Surrogate-model predictions for materials that may not exist.

With ML-r2SCAN, we obtain for Ba8Zr7TiO24 (P4mm) an estimated band gap volume deformation potential of -2.37 eV.